# ML estimates for materials that may not exist (not first-principles results)

compound	symmetry	functional	hole density-of-states effective mass [m_0]
AgBiTeSe	Cc, #9	ML-r2SCAN+rVV10	1.26